# Machine-learning estimates for real and hypothetical materials (not first-principles results)

At the ML-r2SCAN+U shifted to the HSE06 gap level, Pb3CaMn2O8 (space group P4mm) shows an energy at which direct absorption first reaches 10 per micrometre of 2.9 eV.
At the ML-DFT (r2SCAN) level, V3Nb5Ba2O12 (space group Cmmm) shows an absolute DOS spin polarization at EF of 1 %.